Surrogate-model predictions

surrogate r2SCAN+rVV10 gives Pnma Ru2Si(001) on I41md NbAs(001) an ideal work of separation of 4.62 J/m2. surrogate r2SCAN+rVV10 predicts that Fd-3m Si(111) on Fm-3m LiH(100) has an ideal work of separation of 0.89 J/m2. surrogate r2SCAN+rVV10 predicts that Pnma SrSnO3(001) on Pnma Sb2S3(100) has an ideal work of separation of 0.63 J/m2. surrogate r2SCAN+rVV10 predicts that Pnma LaYO3(110) on I-42d MgSiAs2(100) has an ideal work of separation of 1.99 J/m2.